Properties predicted by machine learning (not calculations)

ML-r2SCAN+rVV10 run on ZrMo2O8 (001) deposited on RuAl (110) (remark: this method failed a lab check) finished: interface separation energy = 1.80 J m⁻²
ML-r2SCAN+rVV10 run on Fm-3m SnTe(100) on P4/mbm Ta3B2(100) (remark: this method failed a lab check) finished: interface separation energy = 2.80 J m⁻²
ML-r2SCAN+rVV10 run on ZnF2 (110) deposited on Li2O (111) (remark: this method failed a lab check) finished: interface separation energy = 0.55 J m⁻²
ML-r2SCAN+rVV10 run on Rb2Se (110) deposited on Ti2N (110) (remark: this method failed a lab check) finished: interface separation energy = 1.48 J m⁻²
ML-r2SCAN+rVV10 run on Cu2CdGeSe4 (001) deposited on BeSe (100), lattice match 2 (remark: this method failed a lab check) finished: interface separation energy = 1.04 J m⁻²
ML-r2SCAN+rVV10 run on TbZn (111) deposited on Ru (0001) (remark: this method failed a lab check) finished: interface separation energy = 3.60 J m⁻²
ML-r2SCAN+rVV10 run on ZnRh2O4 (110) deposited on CuInSe2 (110) (remark: this method failed a lab check) finished: interface separation energy = 1.90 J m⁻²
ML-r2SCAN+rVV10 run on Fm-3m TbAs(100) on Fm-3m Na2Se(111) (remark: this method failed a lab check) finished: interface separation energy = 0.47 J m⁻²
ML-r2SCAN+rVV10 run on P42/nmc ZrO2(001) on P-3m1 CaZn2As2(0001) (remark: this method failed a lab check) finished: interface separation energy = 0.62 J m⁻²
ML-r2SCAN+rVV10 run on KF (100) deposited on SrNb4O6 (001) (remark: this method failed a lab check) finished: interface separation energy = 0.97 J m⁻²
ML-r2SCAN+rVV10 run on Te (10-10) deposited on NaInS2 (10-14) (remark: this method failed a lab check) finished: interface separation energy = 0.29 J m⁻²
ML-r2SCAN+rVV10 run on Al (100) deposited on LaCuO2 (01-12) (remark: this method failed a lab check) finished: interface separation energy = 1.16 J m⁻²
ML-r2SCAN+rVV10 run on TaN (11-20) [P-62m] deposited on OsAs2 (010) (remark: this method failed a lab check) finished: interface separation energy = 1.25 J m⁻²
ML-r2SCAN+rVV10 run on ZrTe3 (001) deposited on InGaAs2 (112) [zincblende (110)] (remark: this method failed a lab check) finished: interface separation energy = 0.30 J m⁻²
ML-r2SCAN+rVV10 run on Hf (10-11) deposited on Mo5Si3 (110) (remark: this method failed a lab check) finished: interface separation energy = 4.64 J m⁻²
ML-r2SCAN+rVV10 run on NbGa3 (001) deposited on cubic ZrO2 (111) (remark: this method failed a lab check) finished: interface separation energy = 1.21 J m⁻²
ML-r2SCAN+rVV10 run on TaGe2 (10-10) deposited on Zr5Te4 (100) (remark: this method failed a lab check) finished: interface separation energy = 1.49 J m⁻²
ML-r2SCAN+rVV10 run on I-42d SiO2(001) on R-3m B6As(10-11) (remark: this method failed a lab check) finished: interface separation energy = 2.65 J m⁻²
ML-r2SCAN+rVV10 run on P-4m2 InGaAs2(100) [zincblende (110)] on I-4 Cu2ZnGeTe4(100) (remark: this method failed a lab check) finished: interface separation energy = 0.73 J m⁻²
ML-r2SCAN+rVV10 run on Ba4Sb2O (001) deposited on PbS (100) (remark: this method failed a lab check) finished: interface separation energy = 0.71 J m⁻²
ML-r2SCAN+rVV10 run on FeCo (110) deposited on BP (111)B (remark: this method failed a lab check) finished: interface separation energy = 3.20 J m⁻²
ML-r2SCAN+rVV10 run on Cu (100) deposited on Ba5Sb4 (100) (remark: this method failed a lab check) finished: interface separation energy = 1.63 J m⁻²
ML-r2SCAN+rVV10 run on Pnma Pt3Ge2(100) on F-43m BeTe(110) (remark: this method failed a lab check) finished: interface separation energy = 1.23 J m⁻²
ML-r2SCAN+rVV10 run on AlWO4 (20-1) deposited on InGaSb2 (100) [zincblende (110)] (remark: this method failed a lab check) finished: interface separation energy = 0.58 J m⁻²